## PbZrO3/BaZr0.5Sn0.5O3 heterostructure, pseudomorphic on Sr0.5Pb0.5Hf0.5Sn0.5O3(001)
an ML model of a dielectric-dependent hybrid with spin–orbit coupling results
remark: this method failed a lab check
conduction band discontinuity ΔEc (positive if higher in the second layer): 1.9 eV

## β-Al1.25In0.25Ga0.5O3/β-Al1.5Ga0.5O3 heterostructure, pseudomorphic on β-Al0.5In0.5GaO3(010)
an ML model of a dielectric-dependent hybrid with spin–orbit coupling results
remark: this method failed a lab check
conduction band discontinuity ΔEc (positive if higher in the second layer): 0.6 eV

## LaGa0.75Sc0.25O3/LaGa0.25Sc0.75O3 heterostructure, pseudomorphic on SrTiO3(001)
an ML model of a dielectric-dependent hybrid with spin–orbit coupling results
remark: this method failed a lab check
conduction band discontinuity ΔEc (positive if higher in the second layer): 0.0 eV

## β-Al0.25In0.5Ga1.25O3/β-Al0.75In0.25GaO3 heterostructure, pseudomorphic on β-In0.25Ga1.75O3(010)
an ML model of a dielectric-dependent hybrid with spin–orbit coupling results
remark: this method failed a lab check
conduction band discontinuity ΔEc (positive if higher in the second layer): 0.8 eV

## K0.5Ag0.5NbO3/SrSn0.25Ti0.75O3 on LaAl0.75Lu0.25O3(001)
an ML model of a dielectric-dependent hybrid with spin–orbit coupling results
remark: this method failed a lab check
conduction band discontinuity ΔEc (positive if higher in the second layer): 0.7 eV

## BaSnO3/LaScO3 heterostructure, pseudomorphic on PbZrO3(001)
an ML model of a dielectric-dependent hybrid with spin–orbit coupling results
remark: this method failed a lab check
conduction band discontinuity ΔEc (positive if higher in the second layer): 3.4 eV

## SrHf0.25Ti0.75O3/La0.5Bi0.5ScO3 heterostructure, pseudomorphic on SrTiO3(001)
an ML model of a dielectric-dependent hybrid with spin–orbit coupling results
remark: this method failed a lab check
conduction band discontinuity ΔEc (positive if higher in the second layer): 0.9 eV

## SrZr0.25Sn0.75O3/Ba0.5Ca0.5TiO3 heterostructure, pseudomorphic on K0.5Ag0.5Ta0.25Nb0.75O3(001)
an ML model of a dielectric-dependent hybrid with spin–orbit coupling results
remark: this method failed a lab check
conduction band discontinuity ΔEc (positive if higher in the second layer): -1.4 eV

## β-Al0.25In0.5Ga1.25O3/β-Al0.25Ga1.75O3 heterostructure, pseudomorphic on β-Ga2O3(001)
an ML model of a dielectric-dependent hybrid with spin–orbit coupling results
remark: this method failed a lab check
conduction band discontinuity ΔEc (positive if higher in the second layer): 0.4 eV

## Ca0.5Pb0.5Zr0.5Hf0.5O3/LaGa0.25Y0.75O3 heterostructure, pseudomorphic on KNbO3(001)
an ML model of a dielectric-dependent hybrid with spin–orbit coupling results
remark: this method failed a lab check
conduction band discontinuity ΔEc (positive if higher in the second layer): 1.1 eV

## NaSbO3/BaTiO3 heterostructure, pseudomorphic on LaScO3(001)
an ML model of a dielectric-dependent hybrid with spin–orbit coupling results
remark: this method failed a lab check
conduction band discontinuity ΔEc (positive if higher in the second layer): 1.2 eV

## BaTiO3/K0.5Ag0.5Ta0.25Nb0.75O3 on K0.5Ag0.5Ta0.25Sb0.75O3(001)
an ML model of a dielectric-dependent hybrid with spin–orbit coupling results
remark: this method failed a lab check
conduction band discontinuity ΔEc (positive if higher in the second layer): -0.3 eV

## PbZr0.25Sn0.75O3/NaNbO3 on LSAT(001)
an ML model of a dielectric-dependent hybrid with spin–orbit coupling results
remark: this method failed a lab check
conduction band discontinuity ΔEc (positive if higher in the second layer): -0.7 eV

## PbTiO3/LaIn0.5Lu0.5O3 heterostructure, pseudomorphic on PbSnO3(001)
an ML model of a dielectric-dependent hybrid with spin–orbit coupling results
remark: this method failed a lab check
conduction band discontinuity ΔEc (positive if higher in the second layer): 3.0 eV

## β-Al1.25Ga0.75O3/β-Al0.75Ga1.25O3 on β-Al0.75In0.25GaO3(010)
an ML model of a dielectric-dependent hybrid with spin–orbit coupling results
remark: this method failed a lab check
conduction band discontinuity ΔEc (positive if higher in the second layer): -0.5 eV

## NaTaO3/KTaO3 heterostructure, pseudomorphic on CaZr0.75Hf0.25O3(001)
an ML model of a dielectric-dependent hybrid with spin–orbit coupling results
remark: this method failed a lab check
conduction band discontinuity ΔEc (positive if higher in the second layer): -0.3 eV

## β-In0.25Ga1.75O3/β-In0.5Ga1.5O3 on β-Al0.5Ga1.5O3(001)
an ML model of a dielectric-dependent hybrid with spin–orbit coupling results
remark: this method failed a lab check
conduction band discontinuity ΔEc (positive if higher in the second layer): -0.2 eV

## Sr0.5Pb0.5TiO3/Ba0.5Sr0.5Hf0.25Ti0.75O3 heterostructure, pseudomorphic on SrTiO3(001)
an ML model of a dielectric-dependent hybrid with spin–orbit coupling results
remark: this method failed a lab check
conduction band discontinuity ΔEc (positive if higher in the second layer): -0.1 eV

## PbHf0.25Ti0.75O3/La0.5Bi0.5ScO3 on BaHf0.75Ti0.25O3(001)
an ML model of a dielectric-dependent hybrid with spin–orbit coupling results
remark: this method failed a lab check
conduction band discontinuity ΔEc (positive if higher in the second layer): 1.2 eV

## Ba0.5Ca0.5Hf0.25Sn0.75O3/KTa0.25Nb0.75O3 heterostructure, pseudomorphic on LaGaO3(001)
an ML model of a dielectric-dependent hybrid with spin–orbit coupling results
remark: this method failed a lab check
conduction band discontinuity ΔEc (positive if higher in the second layer): -1.9 eV

## NaSbO3/KTaO3 heterostructure, pseudomorphic on K0.5Ag0.5Ta0.75Sb0.25O3(001)
an ML model of a dielectric-dependent hybrid with spin–orbit coupling results
remark: this method failed a lab check
conduction band discontinuity ΔEc (positive if higher in the second layer): 1.3 eV

## SrSnO3/NaTa0.5Sb0.5O3 heterostructure, pseudomorphic on SrTiO3(001)
an ML model of a dielectric-dependent hybrid with spin–orbit coupling results
remark: this method failed a lab check
conduction band discontinuity ΔEc (positive if higher in the second layer): 0.6 eV

## β-Al1.25Ga0.75O3/β-Al1.5Ga0.5O3 heterostructure, pseudomorphic on β-Ga2O3(−201)
an ML model of a dielectric-dependent hybrid with spin–orbit coupling results
remark: this method failed a lab check
conduction band discontinuity ΔEc (positive if higher in the second layer): 0.2 eV

## PbHf0.75Ti0.25O3/BaZr0.75Sn0.25O3 heterostructure, pseudomorphic on KTaO3(001)
an ML model of a dielectric-dependent hybrid with spin–orbit coupling results
remark: this method failed a lab check
conduction band discontinuity ΔEc (positive if higher in the second layer): 1.5 eV